Task: estimate the ML-r2SCAN + spin-orbit coupling result for Cs₃Ag₃P₂ (No. 166).
Answer: spin-splitting energy ΔE (CB) 0 meV

Task: estimate the ML-DFT (r2SCAN) result for HfAgAsP (No. 187).
Answer: universal anisotropic index 0.8